a-S-Se-Si-Ge (17 at.% Se, 15 at.% Si and 13 at.% Ge, balance S) by an ML model of a learned potential => ρ 2.28 g/cm³
amorphous La61Si39 oxide by an ML model of a learned potential => ρ 5.03 g/cm³
a-Te-Si-As-Ge-Se (17 at.% Si, 15 at.% As, 11 at.% Ge and 9 at.% Se, balance Te) by an ML model of a learned potential => ρ 4.57 g/cm³
a-SiYON (29.1 at.% Si, 8.7 at.% Y, 44.2 at.% O and 18 at.% N) by an ML model of a learned potential => ρ 3.22 g/cm³
amorphous As67Al17Sr9Ti7 oxide by an ML model of a learned potential => ρ 3.57 g/cm³
a-Se-As-Sb (27 at.% As and 15 at.% Sb, balance Se) by an ML model of a learned potential => ρ 4.59 g/cm³
amorphous aluminum tantalum oxide (Ta/(Al+Ta) = 0.29) by an ML model of a learned potential => ρ 4.74 g/cm³
amorphous Si87Sc13 oxynitride with 18% N by an ML model of a learned potential => ρ 2.54 g/cm³